Estimates, from a fitted model

For each compound: ML-estimated bulk modulus [GPa]; ML-estimated Debye temperature [K]
HoSbO4, 167 420
Y2Sb, 68 280
Rb3SbO8, 32.2 240
Ge5SO4 [R3m], 37.1 290
Tb6Ag2WO13, 142 360
Ni3O, 184 380
HfNbTmGa, 101 240
VOs3, 333 410
Cs3W2O6F3, 24.6 170
MnHS4, 29.4 280
P4H4NClO6, 18.0 290
Mn0.9Fe0.1CoGe, 127 380
Zr3Pd4Bi4, 91 220
Sm2In2Au2O9, 150 340
TbTiNbO6 [Pnma], 149 490
Sb10S19, 28.8 220